Task: estimate the ML-r²SCAN+U result for Lu12O7F17 [P1].
Answer: mean electron mass 0.79 electron masses

Task: estimate the ML-r²SCAN+rVV10 result for Cs2N6O4Br2·2H2O [P21/c] (remark: without LO-TO splitting).
Answer: top optical phonon 3482 cm⁻¹

Task: estimate the ML-HSE06 + SOC result for Al0.4375Ga0.5625As/Si0.8125Ge0.1875 on GaAs(001) (remark: this method failed a lab check).
Answer: electron barrier from the first layer into the second -0.78 eV

Q: What does ML-r2SCAN meta-GGA give for amorphous zinc tungsten gallium oxide (Zn0.76W0.12Ga0.12O1.3) (remark: a learned potential made the glass)?
A: The static dielectric constant is 13.7.